Machine-learning estimates, not calculations

LaMg(110)/Be(10-10) junction by estimated r2SCAN+rVV10 => work of separation 2.48 J/m²
cubic HfO2(110)/c-BN(110) junction by estimated r2SCAN+rVV10 => work of separation 2.49 J/m²
CaZrO3(100)/BiGaO3(001) junction by estimated r2SCAN+rVV10 => work of separation 1.62 J/m²
V3S(110)/Er(10-11) junction by estimated r2SCAN+rVV10 => work of separation 2.62 J/m²
P6222 NbSi2(10-10) on P6/mmm ScB2(10-11) by estimated r2SCAN+rVV10 => work of separation 2.81 J/m²
Hf(10-11)/Co2FeSi(110) junction by estimated r2SCAN+rVV10 => work of separation 4.26 J/m²
Fm-3m ZrB12(110) on I-4 Ni3P(100) by estimated r2SCAN+rVV10 => work of separation 3.75 J/m²
Fm-3m ScSb(100) on F-43m ZnSe(110) by estimated r2SCAN+rVV10 (remark: this method failed a lab check: work of separation) => work of separation 0.3 J/m²
SrMg2Bi2(0001)/K3Sb(0001) junction by estimated r2SCAN+rVV10 => work of separation 0.61 J/m²
ZrB2(10-11)/Dy(0001) junction by estimated r2SCAN+rVV10 => work of separation 3.17 J/m²
Y(0001) on KBr(001) (rock salt structure) by estimated r2SCAN+rVV10 (remark: this method failed a lab check: a work of adhesion's change between two substrates) => work of separation 0.44 J/m²
Mo(110)/PtCoO2(0001) junction by estimated r2SCAN+rVV10 => work of separation 6.86 J/m²